ML-r2SCAN+rVV10 predicts that C20H24HgCl2S8 [P-1] has a hole effective mass mp* of 8 m_0.

ML-DFT-r2SCAN predicts that tetragonal FrCeH8Pt2 [I4/mmm] has a hole effective mass mp* of 8 m_0.

ML-r2SCAN+rVV10 gives orthorhombic MnLi2GeO4 [Pmmm] a hole effective mass mp* of 10 m_0.

an ML model of a calculation of effective masses (r2SCAN on HSE06's structure, without spin-orbit coupling) predicts that orthorhombic Hf3CO8 [Immm] has an avg. mh* of 2.1 m_0.

ML-r2SCAN+rVV10 predicts that trigonal Fe5N6O10F4 [P-31c] has a hole effective mass mp* of 19 m_0.

ML-r2SCAN+U+rVV10 predicts that rhombohedral MoInO3 [R-3] has a hole effective mass mp* of 4 m_0.

ML-r2SCAN+rVV10 gives triclinic C9H11NO6Tc [P-1] a hole effective mass mp* of 19 m_0.

ML-r2SCAN+rVV10 gives RbRaCdBr5 [C2/c] a hole effective mass mp* of 3 m_0.